Approximate values from a learned model for possibly hypothetical materials

Within ML-r2SCAN+U+rVV10 shifted to the HSE06 gap, FeBr2Cl (No. 121) is found to have an onset of direct absorption at 10 per μm of 2.75 eV.
Within ML-r2SCAN+rVV10, ScLa3S4 (No. 221) is found to have a plasmonic quality −ε1/ε2 at 633 nm of 1.28.
Within ML-r2SCAN+rVV10, P63/mmc V2AlC(0001) grown on Fd-3m Si(100) is found to have an interface dipole of 0.28 eV.
BaCr2O7 (No. 4) was studied in ML-r²SCAN, where its largest harvesting figure equals 0.79 GPa.
LiGaMo4O8 (No. 186) was studied in ML-r2SCAN+U, where its net magnetic moment equals 0.000 μB/atom.
LaFeAl4Ge2 (No. 123) was studied in ML-r²SCAN, where its elastic constant (C12) equals 50 GPa.
Within ML-r²SCAN, MgPt5Al4 (No. 123) is found to have a cohesive energy of 5.49 eV/atom.
Within ML-r2SCAN+rVV10, CdGe2Se2 (No. 164) is found to have a reflectance (dip in reflectance) of 36.5 %.
Sr8PdSi2O14 (No. 5) was studied in ML-r²SCAN, where its size of hydrostatic d equals 2.96 pC/N.
InBSb2 (No. 115) (at 300 K) was studied in ML-r2SCAN+rVV10, where its median speed (heat carriers) equals 2.10 km/s.
O16F18NPS2 (P-1) was studied in ML-r2SCAN+rVV10, where its distance to the next valence band equals 0.007 eV.
Within ML-r²SCAN, Ca2Ag5Al5 (Pmmm) is found to have a plasmonic quality −ε1/ε2 at 633 nm of 0.16.
Within ML-r2SCAN+U, Li7Fe8Cu7F45 (No. 160) (at 300 K) is found to have a tunnelling percent of conductivity of 37.0.
Within ML-r2SCAN + spin-orbit coupling, AgBTe2 (No. 122) is found to have a r2SCAN gap with the coupling of 1.32 eV.
LiCuAsO6 (No. 143) was studied in ML-r²SCAN, where its mean field temperature equals 51 K.
A F_O center in Rh2O3(II) (in the growth that favours it most) was studied in ML-r2SCAN with HSE06 band edges (remark: further charges may be stable), where its formation energy with Fermi level at valence band top (charge +1) equals -0.05 eV.